{"formula": "Cu(111)/orthorhombic perovskite-structured LaInO3(100) interface", "xc": "ML-r2SCAN+rVV10 with HSE06 band edges", "n-SBH [eV]": 1.58}